Estimated by a model fitted to DFT

estimated DFT-HSE06 run on HfO2 (Pca21), Na on Hf's site next to S on O's site (remark: shallow levels aren't counted) finished: transition level (5+/3+) above E_v = 1.16 eV